Estimated by a model fitted to DFT

| Crystal | Functional | Work of separation [J/m²] |
|---|---|---|
| face-centered cubic Pt(111) with a full-Heusler Co$_2$MnAl(111) overlayer | ML-estimated r2SCAN+rVV10 | 4.99 |
| Fm-3m Rb2SnCl6(111) on P63mc InN(0001)A | ML-estimated r2SCAN+rVV10 | 0.71 |
| trigonal TiSe$_2$(0001) with a γ-Ni(100) overlayer | ML-estimated r2SCAN+rVV10 | 1.79 |
| loellingite FeAs$_2$(010) with an α-BaCu$_2$Se$_2$(100) overlayer | ML-estimated r2SCAN+rVV10 | 1.16 |
| hexagonal TaSi$_2$(10-11) with a tetragonal NbRu(101) overlayer | ML-estimated r2SCAN+rVV10 | 4.3 |
| cubic MgPd(111) with a cubic NbC(100) overlayer | ML-estimated r2SCAN+rVV10 | 2.18 |
| Fddd TiSi2(111) on P21/c MoO2(10-1) | ML-estimated r2SCAN+rVV10 | 1.68 |
| cubic NiMnSb(110) with a cubic YB$_6$(110) overlayer | ML-estimated r2SCAN+rVV10 | 2.82 |